- Cu3Co (Cmmm, #65): ML-r2SCAN mean sound speed 2.98 km/s